# Estimates from a network trained on simulations for real and hypothetical materials

crystal	symmetry	system	functional	remark	result
NiMnSn2	Cmcm	-	ML-r2SCAN	-	bulk modulus B 85 GPa
Ca2Zn3Ga5Sb4Ru	Cm	-	ML-r²SCAN+rVV10	-	G-modulus 28.7 GPa
SiMnS4	Amm2	Mn monovacancy	ML-r²SCAN+rVV10 with HSE06 band edges	further charges may be stable	acceptor ionization energy (0/−1) 0.57 eV
P4/mmm CoPt(100) on P4/nmm NdSF(001)	-	-	ML-r²SCAN+rVV10	this method failed a lab check	separation work 1.82 J/m^2
Ag2SiSe2S(100) surface	Cmc2_1	-	ML-r2SCAN	-	E_vac − E_VBM 5.69 eV
Y2Ru2Ir3B4	Cm	-	ML-r2SCAN	-	estimated band gap 0.00 eV
La2Al(110) surface	I4/mmm	-	ML-r²SCAN+rVV10	-	work function 2.98 eV
Ir (111)/AlN (10−10)	-	-	ML-r²SCAN+rVV10 with HSE06 band edges	-	n-SBH 3.46 eV
ScGaCrO6	P-31c	-	ML-r2SCAN	-	valence-band hole effective mass 2.51 m_e
BiAlS3	Pnma	Bi monovacancy	ML-HSE06	further charges may be stable	acceptor ionization energy (0/−1) 0.83 eV
CrB2/Ge (110) stack	-	-	ML-r²SCAN with HSE06 band edges	this method failed a lab check	n-SBH 0.50 eV
BiAl0.75Sc0.25O3/AgSbO3 heterostructure, coherently strained to (001)-oriented K0.5Ag0.5SbO3	-	-	an ML model of a dielectric-dependent hybrid+SOC	this method failed a lab check	hole barrier from BiAl0.75Sc0.25O3 into AgSbO3 0.10 eV
Sc8IrIn3	P63mc	-	ML-r2SCAN	-	estimated band gap 0.00 eV
Pt	-	dilute Hf impurity	ML-r2SCAN	-	solution energy relative to the elemental solute -4.50 eV
LaAg6SbTe5Se	P3m1	at 300 K	ML-r²SCAN+rVV10	-	lattice thermal conductivity without isotope scattering 0.34 W/(m K)
ZrTi3N(111) surface	Cmcm	-	an ML model of the study of adsorption in HSE06+D4 (starting from r²SCAN's structures)	-	HSE06+D4 adsorption energy of hydrogen -1.59 eV
ZrTeSe2S2	Amm2	-	ML-r²SCAN+rVV10	-	estimated band gap 0.55 eV
monoclinic HfZrO4 (001) [ferroelectric hafnia (100)]/InGaP2 (100) [zincblende (110)] heterojunction	-	-	ML-r²SCAN+rVV10 with HSE06 band edges	-	hole barrier from HfZrO4 into InGaP2 -3.32 eV
Ce3YAu8In4	R-3m	-	ML-r2SCAN	-	bulk modulus B 88 GPa
Li3LaN2	Pmc2_1	temperature: 300	ML-r2SCAN	-	isotopically pure average lattice thermal conductivity at 300 K (r2SCAN, BTE) 2.67 W/(m K)
Cu2SnTe3 (010) on a ZrS3 (001) substrate	-	-	ML-r²SCAN+rVV10	this method failed a lab check	separation work 0.20 J/m^2
melt-quenched amorphous Se0.49Sb0.41Ge0.1	-	-	ML-r²SCAN+rVV10	a learned potential made the glass	modulus of elasticity in tension 21.8 GPa
melt-quenched amorphous La0.39Si0.33Ti0.28O1.81	-	-	ML-r2SCAN	a learned potential made the glass	estimated energy gap including band tails 3.53 eV
Y2RuZn16(11-20) surface	R3m	-	ML-RPBE	-	RPBE-calculated sulfur adsorption energy ΔE_S* -2.06 eV